Machine-learning estimates, not calculations

{"compound": "Sn-terminated Ti2SnC(0001) (211 MAX type) with a RuAl(110) overlayer", "method": "surrogate r2SCAN+rVV10", "remark": "this method has passed no lab check, and failed one on pairs that react", "work of separation [J/m²]": 3.05}
{"compound": "BaZrO3(100) [Pm-3m]/LaCuOSe(100) [P4/nmm] interface", "method": "surrogate r2SCAN+rVV10", "work of separation [J/m²]": 1.68}
{"compound": "Cu6Sn5(100) [C2/c]/BaZrO3(110) [Pm-3m] interface", "method": "surrogate r2SCAN+rVV10", "remark": "this method failed a lab check: work of separation", "work of separation [J/m²]": 0.92}
{"compound": "Pd7Se2(001) [P2_1/c]/ZrW2(110) [Fd-3m] interface", "method": "surrogate r2SCAN+rVV10", "work of separation [J/m²]": 4.65}
{"compound": "PrCd(110) [Pm-3m]/CuTe(001) [Pmmn] interface", "method": "surrogate r2SCAN+rVV10", "work of separation [J/m²]": 1.34}
{"compound": "P4132 Mo3Al2C(100) on Fm-3m Co2MnSn(100)", "method": "surrogate r2SCAN+rVV10", "work of separation [J/m²]": 4.91}
{"compound": "Pt(111) [Fm-3m]/K(111) [Im-3m] interface", "method": "surrogate r2SCAN+rVV10", "work of separation [J/m²]": 1.82}
{"compound": "Pt2Si(101) [I4/mmm]/LaH2(111) [Fm-3m] interface", "method": "surrogate r2SCAN+rVV10", "work of separation [J/m²]": 3.29}
{"compound": "ScB2(0001) [P6/mmm]/Ge4As2Te7(0001) [R-3m] interface", "method": "surrogate r2SCAN+rVV10", "remark": "this method failed a lab check: work of separation", "work of separation [J/m²]": 2.04}
{"compound": "Rh(110) [Fm-3m]/HfSi(110) [Pnma] interface", "method": "surrogate r2SCAN+rVV10", "work of separation [J/m²]": 5.41}
{"compound": "R-3c LaAlO3(10-14) on P3121 Te(10-10)", "method": "surrogate r2SCAN+rVV10", "work of separation [J/m²]": 0.39}
{"compound": "Y2Si2O7(111) (thortveitite type) with a Pt(001) overlayer", "method": "surrogate r2SCAN+rVV10", "remark": "this method failed a lab check: a work of adhesion's change between two substrates", "work of separation [J/m²]": 1.04}